{"compound": "Hg0.5625Zn0.4375S/In0.3125Ga0.6875P heterojunction, coherently strained to (110)-oriented MgS0.6875Se0.3125", "method": "ML-HSE06+SOC", "remark": "this method failed a lab check", "valence-band offset (Hg0.5625Zn0.4375S minus In0.3125Ga0.6875P) [eV]": -0.53}